Machine-learning estimates, not calculations

Crystal	Method	Remark	W_sep [J m-2]
Al(111) on PtSi(210) (MnP structure)	ML-predicted r2SCAN+rVV10	this method has passed no lab check, and failed one on pairs that react	2.33
WC-type ZrTe(10-11)/monoclinic LuTaO4(010)	ML-predicted r2SCAN+rVV10	this method failed a lab check: work of separation	1.4